# Learned estimates of DFT results for known or invented materials

We ran ML-r²SCAN with HSE06 band edges on W on Sb's site in AgCu2SbS4 in I-42m (in the growth that favours it most) (remark: further charges may be stable) and found that its defect formation energy at mid-gap is 0.77 eV.
When the (10-10) face of zirconium titanium zinc germanide (Zr<sub>3</sub>Ti<sub>6</sub>Zn<sub>3</sub>Ge<sub>8</sub>) in P6<sub>3</sub>/mmc is calculated with ML-r2SCAN meta-GGA, the workfunction is 4.52 eV.
When the Nb<sub>Zr</sub> defect in zirconium tin selenide (ZrSnSe<sub>3</sub>) in Pnma is calculated with ML-r²SCAN+rVV10 with HSE06 band edges (remark: further charges may be stable), the E(+1/0) - E<sub>VBM</sub> is 0.54 eV.
We ran ML-r2SCAN meta-GGA on ScGeBi<sub>2</sub>BO<sub>8</sub> in P-1 and found that its low-frequency dielectric constant is 26.6.